Estimates for ideal, clean interfaces

At the estimated r2SCAN+rVV10 level, R-3 CaSnO3(01-12) on I4/mcm RbN3(112) shows a work of separation W_sep of 0.7 J/m^2. According to estimated r2SCAN+rVV10, tetragonal Nb4O5(101)/wurtz-kesterite Ag2ZnSiS4(010) (remark: this method failed a lab check: work of separation) has a work of separation W_sep of 1.3 J/m^2. At the estimated r2SCAN+rVV10 level, tetragonal Ta2Ni(211)/orthorhombic ScGe(001) shows a work of separation W_sep of 3.4 J/m^2. At the estimated r2SCAN+rVV10 level, bcc W(110)/orthorhombic Pd3B(010) shows a work of separation W_sep of 4.2 J/m^2. According to estimated r2SCAN+rVV10, C15 YNi2(111)/trigonal ZrSe2(0001) (remark: this method failed a lab check: work of separation) has a work of separation W_sep of 2 J/m^2. According to estimated r2SCAN+rVV10, cubic Ca(110)/rhombohedral Ni3C(01-12) has a work of separation W_sep of 2.9 J/m^2. According to estimated r2SCAN+rVV10, fcc Pb(111)/hexagonal Nb2GaC(0001) has a work of separation W_sep of 2.7 J/m^2. At the estimated r2SCAN+rVV10 level, SiO2(101) (I-42d)/tetragonal CuGaS2(101) shows a work of separation W_sep of 1.7 J/m^2.